Neural-network predictions for known or invented materials (not first-principles results)

[ML-r2SCAN+rVV10 with HSE06 band edges] interface between Pt3Sn(111) and zinc metatitanate (10−14): barrier height Φ_Bn = 1.7 eV
[ML-r2SCAN+rVV10 with HSE06 band edges] Ba(110) on LaScO3(100) (orthorhombic perovskite structure): barrier height Φ_Bn = 1.3 eV